1. a-Al2O3 covered by largely disordered Hf3Be: ML-r²SCAN (remark: a learned potential made the glass; this method failed a lab check) Φm,eff 3.6 eV
2. Mg3HfO5 in P63/mmc, Hf migration by the vacancy mechanism, charge: 2, path: the easiest: ML-HSE06 on a learned potential's paths migration energy ΔEm 2.4 eV
3. Zn3In2(SeO3)6 in P21/c, monoclinic: ML-HSE predicted bandgap 5.2 eV
4. HfSiS/1L-phosphorene junction: ML-r2SCAN+rVV10 with HSE06 band edges (remark: this method failed a lab check) n-type Schottky barrier 0.8 eV
5. TiZrSi in Fmmm: ML-r²SCAN predicted bandgap 0.0 eV
6. CuMgCoO3 in P3m1: ML-HSE predicted bandgap 2.6 eV
7. Se9H11PO5 in P21, monoclinic: ML-r2SCAN+rVV10 hole effective mass mp* 3 m_0
8. P42/mnm GeO2(101) on Pnma La2TiO5(001): ML-r2SCAN+rVV10 with HSE06 band edges valence-band offset (GeO2 minus La2TiO5) -0.3 eV
9. Be3Sn3SbMo in P63mc, hexagonal: ML-r²SCAN bare plasma frequency ωpl 3.5 eV
10. NaSc3S5 in P21/m: ML-HSE predicted bandgap 2.2 eV
11. CuNbTe2 in P21/m, neutral Nb vacancy, Nb-rich: ML-r²SCAN defect formation enthalpy ΔHf 1.5 eV
12. P41212 silica (001)/P63/mmc tantalum disulfide (0001) stack: ML-r2SCAN+rVV10 (remark: this method failed a lab check) work of separation 0.7 J/m^2
13. Sc5SeS5 in P4/m, tetragonal: ML-r²SCAN bare plasma frequency ωpl 4.2 eV
14. Pd(001) on CaTiO3(001) (orthorhombic perovskite structure): ML-r2SCAN+rVV10 with HSE06 band edges n-type Schottky barrier 0.7 eV
15. a-ZrO2 covered by Co3Al, with 2 O/nm² at the interface: ML-r²SCAN (remark: a learned potential made the glass; this method failed a lab check) Φm,eff 4.2 eV
16. LiMnGe in P63/mmc, hexagonal, (10-10) surface: ML-r²SCAN work function φ 3.2 eV